Machine-learning estimates, not calculations

- Mg(0001)/LaInO3(100) stack: estimated r2SCAN+rVV10 (remark: this method failed a lab check: a work of adhesion's change between two substrates) work of separation 1.85 J/m2
- Ag(111)/LiF(001) stack: estimated r2SCAN+rVV10 (remark: this method failed a lab check: a work of adhesion's change between two substrates) work of separation 0.36 J/m2